Machine-learning estimates, not calculations

formula; method; work of separation [J/m²]
Fd-3m HfMo2(110)/I41/amd Sn(101); ML-r2SCAN+rVV10; 3.42
Pm-3m PdCu3(111)/Pbcn V2C(010); ML-r2SCAN+rVV10; 3.8
R-3m LiCoO2(0001)/R-3m Bi2Te2Se(0001); ML-r2SCAN+rVV10; 0.5
Fm-3m Cs2PbCl6(100)/R-3m KLaO2(10-14); ML-r2SCAN+rVV10; 0.36
Pmmm KAuO2(011)/I-42d CuInSe2(101); ML-r2SCAN+rVV10; 0.77
Im-3m W(111)/P6/mmm VB2(10-11); ML-r2SCAN+rVV10; 4.4
Pm-3m ErMg(110)/P4/mmm MnIr(101); ML-r2SCAN+rVV10; 3.28
Fm-3m TiC(100)/C2/m Nb2Se(001); ML-r2SCAN+rVV10; 1.34